Machine-learning estimates, not calculations

Task: estimate the surrogate HSE06 result for the complex formed by a substitutional Al impurity at the In site and a substitutional Ca impurity at the In site in cubic indium oxide (remark: shallow levels aren't counted).
Answer: transition level above valence band (+2/+1) 0.13 eV

Task: estimate the ML-predicted HSE06 result for the complex formed by a substitutional Hf impurity at the W site and a substitutional O impurity at the Se site in 2H-tungsten diselenide (remark: shallow levels aren't counted).
Answer: transition level above valence band (0/-1) 0.21 eV

Task: estimate the surrogate HSE06 result for the complex formed by a substitutional F impurity at the O site and an interstitial Li atom in monoclinic hafnium oxide (P2$_1$/c, monoclinic) (remark: shallow levels aren't counted).
Answer: transition level above valence band (0/-2) 5.61 eV

Q: What does surrogate HSE06 give for the complex formed by antisite Ga on the As sublattice and a substitutional Sc impurity at the Ga site in GaAs (gallium arsenide) (remark: shallow levels aren't counted)?
A: The transition level above valence band (-1/-2) is 0.9 eV.